Please note that all values here are machine-learned estimates of the indicated method's results, not actual calculations or measurements. Some random noise has been added.

We consider a single vanadium interstitial and one Ag atom in place of a host Hf atom on neighbouring sites in HfO2 (Pca21), for which the ML-HSE06 pair binding energy (energy of the isolated neutral defects minus that of the neutral pair) is 6.2 eV.
With the ML-r2SCAN+rVV10 functional, the work of separation after relaxation for an overlayer of Au(001) on Ta2B(101) (CuAl2 structure) with N at 1/4 monolayer coverage at the buried interface (remark: this method has passed no lab check, and failed one on pairs that react) works out to about 2.61 J/m2.
Checked the ML-r2SCAN relaxed film-substrate work of separation for Ga(010) bonded to ζ-Fe2N-type W2C(111) with an amount of N equivalent to 0.93 ML in between (remark: not checked against measurements) and got 1.8 J/m2.
The ML-r2SCAN prediction for the work of separation (relaxed, with the impurity staying on whichever surface gives the lower energy) of the TiAl(101)/TaN-ended ε-Fe2N-type Ta2N(11-21) interface after the addition of Zr at 7.8 atoms per nm² (remark: not checked against measurements) is about 2.6 J/m².
When Cr at an interstitial site at the boundary between Si(001) and a film of amorphous TiO2 (remark: an idealized interface; a learned potential made the glass) is treated with ML-r2SCAN, the interfacial segregation energy (energy at the preferred interface site, taking the semiconductor interior as zero) is -0.6 eV.
The short answer is that the ML-HSE06 neutral-state binding energy for the nearest-neighbour pair of B substituting for Ge and the Pd interstitial in SiGe, ordered as zinc blende (the real alloy is random) is 1.0 eV.
The value we adopt for the ML-r2SCAN interface segregation energy (lowest-energy interface site minus semiconductor bulk site) of one In atom in place of a host Ge atom at the interface of Ge(001) with an overlayer of amorphous SiO2 (remark: an idealized interface; a learned potential made the glass) is -1.2 eV.
Our ML-r2SCAN+rVV10 estimate of the separation energy per unit area (after relaxation, impurity kept on the side that minimizes the energy) for the Pt(001)/Pd-ended delafossite-type PdCoO2(0001) junction incorporating 12.2 atoms/nm² of O (remark: this method has passed no lab check, and failed one on pairs that react) is 3.3 J/m2.
Note on the Au(001)/IrO2(101) (rutile structure) stack with 0.42 ML of O between the layers (remark: this method has passed no lab check, and failed one on pairs that react): relaxed work of separation (cost per unit area of detaching the film, with the impurity on the more favourable face) with ML-r2SCAN+rVV10 is 1.7 J/m².
For Se substituting for O in the first coordination shell of Si occupying one Ti site in rutile TiO2, the neutral-state binding energy expected from ML-HSE06 is 0.8 eV.
